Estimated by a model fitted to DFT

According to estimated HSE06, the H_Si-Y_Si pair in 4H-SiC in P63mc has an energy released by the reaction H_Si(0) + Y_Si(+1) → H_Si–Y_Si(+1) of 2.1 eV.

According to ML-estimated HSE06, vanadium hopping between interstitial positions in HfO2 in P21/c, No. 14 (monoclinic, triply positive) has a migration barrier of 2.57 eV.